ML-r²SCAN+rVV10 with HSE06 band edges gives MoSe₂ monolayer on a TaN(110) electrode (remark: this method failed a lab check) an electron barrier of 0.57 eV.

ML-r²SCAN+rVV10 with HSE06 band edges predicts that Sb₂Te₃ monolayer on a Fe(110) electrode (remark: this method failed a lab check) has an electron barrier of -0.25 eV.

ML-r²SCAN+rVV10 with HSE06 band edges gives MoSSe monolayer (S side down) on a TiSe₂ electrode (remark: this method failed a lab check) an electron barrier of 1.03 eV.

ML-r²SCAN+rVV10 with HSE06 band edges predicts that h-BN monolayer on a Pd(111) electrode (remark: this method failed a lab check) has an electron barrier of 3.26 eV.